Estimated by a model fitted to DFT

We ran ML-predicted r2SCAN+rVV10 on P4/mmm FePd(001) on Fd-3m Si(100) (remark: this method failed a lab check: work of separation) and found that its separation work is 4.6 J m-2.